| crystal | symmetry | functional | result |
|---|---|---|---|
| Y5Co3Te26Rh6 | P4/mcc | ML-r²SCAN | normalized volume derivative of the magnetic moment, (V/M)(dM/dV) 2.24 |
| rhombohedral Zr8Ti16N15 | R-3m, No. 166 | ML-r²SCAN | dip reflectance 45.3 % |
| monoclinic Rb3UTe4 | P2/c, No. 13 | ML-r²SCAN+rVV10 | magnetization M 0.000 μ_B/atom |
| orthorhombic CoIn2 | Cmce, No. 64 | ML-r²SCAN | average sound velocity 2.57 km/s |
| trigonal InGaV2O8 | P-3m1, No. 164 | ML-r²SCAN shifted to the HSE06 gap + spin-orbit coupling | RI at 589 nm (polarization ⊥ c) 2.03 |
| Sr5Al9 | R-3m | ML-r²SCAN | imaginary dielectric function ε2 (interband only) at 2 eV 21.1 |
| tetragonal In12Ni5Ge15Ir6Pt2 | I4mm, No. 107 | ML-r²SCAN | absolute DOS spin polarization at EF 2.7 % |
| monoclinic Y2Ag2In3 | C2/m, No. 12 | ML-r²SCAN | imaginary dielectric function ε2 (interband only) at 0.5 eV 61 |